Estimates, from a fitted model

The ML-estimated refractive index of Ga₂VYLi₂O₈ is on the order of 1.83.
Students should remember that Cd₀.₂₈₃₅Ca₀.₁₂₁₅Sr₀.₃₃₆Ba₀.₂₅₉F₂ has an ML-estimated refractive index n of 1.4.